formula  space group  theory  result
Cs2LiCr3F12  R-3m  ML-r2SCAN+U  hole eff. mass 12.9 m_e
NaZnAl2N3  P63/mmc  ML-DFT-r2SCAN  hole eff. mass 1.36 m_e
silver aluminate (AgAlO2)  R-3m  ML-DFT-r2SCAN  hole eff. mass 1.37 m_e
magnesium pyrovanadate (Mg2V2O7)  C2/c  ML-DFT-r2SCAN  hole eff. mass 5.8 m_e
Gd3CoAlS7  P422  ML-DFT-r2SCAN  hole eff. mass 4.5 m_e
BiMg4O(BO3)3  Cm  ML-DFT-r2SCAN  hole eff. mass 3.8 m_e
RbHB2P2O9  P21/c  ML-DFT-r2SCAN  hole eff. mass 16.3 m_e
Ge3As2Se3  I422  ML-r2SCAN+rVV10  hole eff. mass 0.59 m_e
Bi2Zn3B7N7  P3  ML-DFT-r2SCAN  hole eff. mass 0.43 m_e
ZnSnSi4O10  P4/ncc  ML-DFT-r2SCAN  hole eff. mass 6.4 m_e
RbHgI3  Cmcm  ML-r2SCAN, averaged at 300 K, over all directions  average hole effective mass 1.16 m_e
BeSb2Te4  R-3m  ML-r2SCAN+rVV10  hole eff. mass 0.304 m_e
Hf3OS5  P21/m  ML-r2SCAN+rVV10  hole eff. mass 0.93 m_e
YRuO3  R-3  ML-r2SCAN+rVV10  hole eff. mass 6.7 m_e
Cs6Na2CuCl9  R-3m  ML-r2SCAN+rVV10  hole eff. mass 26.5 m_e
Nb2RuPtSn2  I-42d  ML-DFT-r2SCAN  hole eff. mass 0.99 m_e
Al2SiN3  Pnnm  ML-DFT-r2SCAN  hole eff. mass 1.13 m_e
C14H19N3  P21  ML-r2SCAN+rVV10  hole eff. mass 8.8 m_e
MgW2O4  Pm  ML-r2SCAN+U  hole eff. mass 2.11 m_e
Li7GeIN2Cl3  P-1  ML-r2SCAN+rVV10  hole eff. mass 4.1 m_e
NaNd5Se8  I-4  ML-r2SCAN+rVV10  hole eff. mass 0.88 m_e
Cs20IrAs3S16F8  Cm  ML-DFT-r2SCAN  hole eff. mass 16.9 m_e
Tl2TeCl2F4  P31m  ML-DFT-r2SCAN  hole eff. mass 2.51 m_e
PdTe2O5  C2/c  ML-r2SCAN+rVV10  hole eff. mass 2.99 m_e
AgAlSiS4  I-4  ML-DFT-r2SCAN  hole eff. mass 2.69 m_e
FrK2Cd2Cl7  I4/mmm  ML-r2SCAN+rVV10  hole eff. mass 1.91 m_e
CaSiP2  C2/c  ML-r2SCAN+rVV10  hole eff. mass 1.25 m_e
Al8V6Cu3SiO18  P1  ML-r2SCAN, averaged at 300 K, over all directions  average hole effective mass 8.6 m_e
Mg3Zn4Cd2Se6S3  Imm2  ML-DFT-r2SCAN  hole eff. mass 0.86 m_e
PbTcO4Br  C2/m  ML-r2SCAN+rVV10  hole eff. mass 1.51 m_e
Cr(OH)2  P-3m1  ML-r2SCAN+rVV10  hole eff. mass 5.0 m_e
C5H6I2OAs  C2/c  ML-r2SCAN+rVV10  hole eff. mass 2.65 m_e